{"formula": "orthorhombic Zr2CrZn", "sg": "Amm2", "xc": "ML-r2SCAN meta-GGA", "bulk modulus B0 [GPa]": 95}
{"formula": "monoclinic BaYCuSe3", "sg": "C2/m", "xc": "ML-r2SCAN meta-GGA", "bulk modulus B0 [GPa]": 52}
{"formula": "trigonal Sn3Mo2W4O15", "sg": "P3m1", "xc": "ML-r²SCAN+U", "bulk modulus B0 [GPa]": 60}
{"formula": "YCrAu6", "sg": "Pmm2", "xc": "ML-r2SCAN meta-GGA", "bulk modulus B0 [GPa]": 126}
{"formula": "orthorhombic Co3B4", "sg": "Immm", "xc": "ML-r2SCAN meta-GGA", "bulk modulus B0 [GPa]": 284}
{"formula": "orthorhombic YPdGaAl2", "sg": "Imm2", "xc": "ML-r2SCAN meta-GGA", "bulk modulus B0 [GPa]": 101}
{"formula": "Fe2Pd3Au", "sg": "P4/mmm", "xc": "ML-r2SCAN meta-GGA", "bulk modulus B0 [GPa]": 173}
{"formula": "tetragonal Zn2Ni5MnO8", "sg": "P42/mmc", "xc": "ML-r²SCAN+U", "bulk modulus B0 [GPa]": 195}
{"formula": "Rb3Sn6P3O3F40", "sg": "R3", "xc": "ML-r²SCAN+rVV10", "bulk modulus B0 [GPa]": 16.9}
{"formula": "MgSnF6", "sg": "R-3", "xc": "ML-r²SCAN+rVV10", "bulk modulus B0 [GPa]": 30.7}
{"formula": "Y4Ge2C", "sg": "C2/m", "xc": "ML-r2SCAN meta-GGA", "bulk modulus B0 [GPa]": 75}
{"formula": "rhombohedral CaYPTe", "sg": "R3m", "xc": "ML-r2SCAN meta-GGA", "bulk modulus B0 [GPa]": 59}
{"formula": "hexagonal Ca3RhGa3Ge2", "sg": "P-62m", "xc": "ML-r2SCAN meta-GGA", "bulk modulus B0 [GPa]": 70}
{"formula": "monoclinic InHf5S8", "sg": "C2/m", "xc": "ML-r2SCAN meta-GGA", "bulk modulus B0 [GPa]": 60}
{"formula": "hexagonal Hf5Ir3", "sg": "P6122", "xc": "ML-r2SCAN meta-GGA", "bulk modulus B0 [GPa]": 180}
{"formula": "rhombohedral Ba16AgPd3O3", "sg": "R-3m", "xc": "ML-r²SCAN+rVV10", "bulk modulus B0 [GPa]": 13.1}